# Output of a DFT surrogate for materials that may not exist (not calculations)

Compound, Theory, Remark, Result
"AlP0.9375Sb0.0625/In0.375Al0.625P heterojunction, pseudomorphic on GaAs0.5P0.5(001)", ML-HSE06 + spin-orbit coupling, this method failed a lab check, VBO (AlP0.9375Sb0.0625 relative to In0.375Al0.625P) 0.1 eV
GaAs0.625P0.375/Ge on Si(001), ML-HSE06 + spin-orbit coupling, this method failed a lab check, VBO (GaAs0.625P0.375 relative to Ge) -0.8 eV
"Si0.53125Ge0.46875/Si0.5Ge0.5 heterojunction, pseudomorphic on Si0.5Ge0.5(001)", ML-HSE06 + spin-orbit coupling, this method failed a lab check, VBO (Si0.53125Ge0.46875 relative to Si0.5Ge0.5) 0.0 eV
"Zn0.375Mg0.625S/In0.1875Al0.5625Ga0.25As0.875Sb0.125 heterojunction, pseudomorphic on Si0.15625Ge0.84375(001)", ML-HSE06 + spin-orbit coupling, this method failed a lab check, VBO (Zn0.375Mg0.625S relative to In0.1875Al0.5625Ga0.25As0.875Sb0.125) -2.2 eV
Zn0.6875Mg0.3125S/Zn0.625Cd0.375S0.8125Se0.1875 on Zn0.3125Mg0.6875S(001), ML-HSE06 + spin-orbit coupling, this method failed a lab check, VBO (Zn0.6875Mg0.3125S relative to Zn0.625Cd0.375S0.8125Se0.1875) -0.4 eV
GaP0.125Sb0.875/In0.75Ga0.25P on InP(110), ML-HSE06 + spin-orbit coupling, this method failed a lab check, VBO (GaP0.125Sb0.875 relative to In0.75Ga0.25P) 1.1 eV
"MgS0.4375Te0.5625/Hg0.1875Zn0.5Mg0.3125S0.1875Te0.8125 heterojunction, pseudomorphic on InAs(001)", ML-HSE06 + spin-orbit coupling, this method failed a lab check, VBO (MgS0.4375Te0.5625 relative to Hg0.1875Zn0.5Mg0.3125S0.1875Te0.8125) -0.6 eV
"In0.375Ga0.625P0.3125Sb0.6875/Hg0.5625Zn0.4375Te heterojunction, pseudomorphic on AlSb(001)", ML-HSE06 + spin-orbit coupling, this method failed a lab check, VBO (In0.375Ga0.625P0.3125Sb0.6875 relative to Hg0.5625Zn0.4375Te) 0.1 eV
"In0.4375Ga0.5625As0.375Sb0.625/In0.125Al0.625Ga0.25As0.5Sb0.5 heterojunction, pseudomorphic on In0.75Al0.25As(001)", ML-HSE06 + spin-orbit coupling, this method failed a lab check, VBO (In0.4375Ga0.5625As0.375Sb0.625 relative to In0.125Al0.625Ga0.25As0.5Sb0.5) 0.5 eV
"Zn0.1875Mg0.8125S/Al0.8125Ga0.1875As0.875P0.125 heterojunction, pseudomorphic on GaAs(001)", ML-HSE06 + spin-orbit coupling, this method failed a lab check, VBO (Zn0.1875Mg0.8125S relative to Al0.8125Ga0.1875As0.875P0.125) -2.0 eV
"In0.875Ga0.125As0.3125P0.6875/Si0.875Sn0.125 heterojunction, pseudomorphic on Si(001)", ML-HSE06 + spin-orbit coupling, this method failed a lab check, VBO (In0.875Ga0.125As0.3125P0.6875 relative to Si0.875Sn0.125) -0.1 eV
"Hg0.125Zn0.875S0.25Te0.75/In0.75Ga0.25As heterojunction, pseudomorphic on GaSb(001)", ML-HSE06 + spin-orbit coupling, this method failed a lab check, VBO (Hg0.125Zn0.875S0.25Te0.75 relative to In0.75Ga0.25As) -0.2 eV
"AlAs0.3125P0.6875/GaAs0.125P0.625Sb0.25 heterojunction, pseudomorphic on GaAs(001)", ML-HSE06 + spin-orbit coupling, this method failed a lab check, VBO (AlAs0.3125P0.6875 relative to GaAs0.125P0.625Sb0.25) -0.9 eV
"In0.375Ga0.625As0.8125Sb0.1875/In0.375Al0.625P heterojunction, pseudomorphic on GaSb(001)", ML-HSE06 + spin-orbit coupling, this method failed a lab check, VBO (In0.375Ga0.625As0.8125Sb0.1875 relative to In0.375Al0.625P) 0.6 eV
In0.1875Ga0.8125As0.1875Sb0.8125/In0.4375Al0.5625As on GaAs(001), ML-HSE06 + spin-orbit coupling, this method failed a lab check, VBO (In0.1875Ga0.8125As0.1875Sb0.8125 relative to In0.4375Al0.5625As) 1.2 eV
"In0.125Ga0.875As0.9375Sb0.0625/In0.75Al0.25As heterojunction, pseudomorphic on GaAs(001)", ML-HSE06 + spin-orbit coupling, this method failed a lab check, VBO (In0.125Ga0.875As0.9375Sb0.0625 relative to In0.75Al0.25As) 0.0 eV
"Si0.90625Ge0.0625Sn0.03125/Si0.375Ge0.625 heterojunction, pseudomorphic on InP(001)", ML-HSE06 + spin-orbit coupling, this method failed a lab check, VBO (Si0.90625Ge0.0625Sn0.03125 relative to Si0.375Ge0.625) -0.2 eV
"Al0.6875Ga0.3125N/AlSb heterojunction, pseudomorphic on Al0.1875Ga0.8125N(0001)", ML-HSE06 + spin-orbit coupling, this method failed a lab check, VBO (Al0.6875Ga0.3125N relative to AlSb) -2.0 eV
"In0.125Ga0.875Sb/Al0.25Ga0.75As heterojunction, pseudomorphic on AlAs0.375Sb0.625(001)", ML-HSE06 + spin-orbit coupling, this method failed a lab check, VBO (In0.125Ga0.875Sb relative to Al0.25Ga0.75As) 0.7 eV
"Al0.0625Ga0.9375As/In0.5625Al0.4375As0.9375P0.0625 heterojunction, pseudomorphic on InP(001)", ML-HSE06 + spin-orbit coupling, this method failed a lab check, VBO (Al0.0625Ga0.9375As relative to In0.5625Al0.4375As0.9375P0.0625) 0.4 eV
Al0.0625Ga0.9375As0.4375Sb0.5625/In0.125Al0.375Ga0.5As on AlAs(110), ML-HSE06 + spin-orbit coupling, this method failed a lab check, VBO (Al0.0625Ga0.9375As0.4375Sb0.5625 relative to In0.125Al0.375Ga0.5As) 0.9 eV
"In0.3125Al0.6875As/In0.5625Al0.4375As0.875Sb0.125 heterojunction, pseudomorphic on InP(001)", ML-HSE06 + spin-orbit coupling, this method failed a lab check, VBO (In0.3125Al0.6875As relative to In0.5625Al0.4375As0.875Sb0.125) -0.3 eV
"In0.25Ga0.75As0.75Sb0.25/In0.625Al0.375As heterojunction, pseudomorphic on InP(110)", ML-HSE06 + spin-orbit coupling, this method failed a lab check, VBO (In0.25Ga0.75As0.75Sb0.25 relative to In0.625Al0.375As) 0.4 eV
InAs0.4375P0.5625/InP on AlAs0.375Sb0.625(001), ML-HSE06 + spin-orbit coupling, this method failed a lab check, VBO (InAs0.4375P0.5625 relative to InP) 0.2 eV